These calculated values have been blurred a little, so none is exact.

The approximate r2SCAN (VASP, unrelaxed, k points: 4) number for the change in electron Schottky barrier height of the Al-on-Si defect in atomic layer 3 (site 1, next to 4 Si atoms) of the Si/amorphous Ti₀.₅₀Si₀.₅₀ junction, sample 11 is 0.2 eV.
For the work per unit area to rigidly separate the interface of 1L α-In₂Se₃ (octahedral In down) contacted by Sn(101), approximate r2SCAN+rVV10 yields about 0.40 J/m2.
Here the E_bind ((Hf_Ge–Hᵢ)⁺ formed from Hf_Ge⁰ + Hᵢ⁺, positive = bound) for a H–Hf defect pair (Hᵢ–Hf_Ge) in alpha-quartz GeO₂ (P3₁21) is given by approximate r2SCAN as 0.3 eV.
The value we adopt for the approximate HSE06 migration energy (Em) parallel to [0 1 0] of Li migration by the interstitial mechanism in Al2O3 (C2/m, θ-phase, charge +1) is 0.24 eV.
Going by approximate LDA (VASP, on a learned potential's structure), the segregation energy per point defect for the Ru (10-15) grain boundary (structure 2) with O at interstitial site 2 should be -2.56 eV.
For the energy change on moving the impurity from the main interface site to the Sb site in the bulk of GaSb for the Bi-on-Sb substitutional defect at the interface of InAs on (001)-oriented GaSb (1.33×10¹⁴ cm⁻²), the approximate r2SCAN value is about 0.1 eV.
The approximate r2SCAN+rVV10 with HSE06 band edges band offset VBM(BaF₂) − VBM(Tl₂PtCl₆) for Fm-3m BaF2(111) on Fm-3m Tl2PtCl6(111) is about -1.27 eV.
At the approximate r2SCAN level, the segregation energy from bulk Ge for Se in place of Ge or Si at the interface of Ge on Si(001) (1.69×10¹⁴ per cm²) is -0.2 eV.
Entry for Sn in place of Ge or Si at the interface of Si0.75Ge0.25 on Si(001) (1.69×10¹⁴ per cm²) (remark: the alloy is an ordered stand-in): approximate r2SCAN energy of segregation to the interface from within Si₀.₇₅Ge₀.₂₅ = about 0.0 eV.
[approximate HSE06 with spin–orbit coupling] The change in electron Schottky barrier height for Se for Ge in plane 3 (site 3, with 3 Ge and 1 Si as neighbours) at a contact of amorphous Ti0.62(Si,Ge)0.38 on Si0.5Ge0.5, sample 4 is -0.5 eV.
For N on O's site next to S on O's site in alpha-quartz SiO2 (P3221), the approximate HSE06 E_bind (Fermi energy at mid-gap, positive = bound) is -0.1 eV.
If you need the 3D migration energy Em (upper bound) for Li interstitial migration in ordered crystalline InGaZnO₄ (q=+1), approximate r2SCAN gives about 2.39 eV.
Within the approximate r2SCAN+rVV10 with HSE06 band edges approximation, the band offset CBM(InSb) − CBM(WS₂) for cubic InSb(111)A deposited on hexagonal WS₂(0001) takes the value -0.1 eV.
The approximate HSE06 result for the E_bind (neutral pair from neutral constituents, positive = bound) of a Zr–Lu defect pair (Zr_Hf–Lu_Hf) in monoclinic HfO₂ (P2₁/c) is about -0.46 eV.
When a H–Al defect pair (Hᵢ–Al_Sc) in cubic Sc₂O₃ is treated with approximate HSE06, the E_bind ((Al_Sc–Hᵢ)⁺ formed from Al_Sc⁰ + Hᵢ⁺, positive = bound) is 0.1 eV.
